Surrogate-model predictions

ML-estimated HSE run on 3C-SiC in F-43m, B on C's site next to interstitial vanadium (V, which isn't a vacancy) finished: association energy for B_C⁰ + vanadium_i²⁺ ⇌ (B_C-vanadium_i)²⁺ (energy cost of separating the pair) = 2.39 eV
ML-predicted HSE06 run on bixbyite Y2O3, Nb_Y-Si_O pair finished: neutral complex dissociation energy = 2.95 eV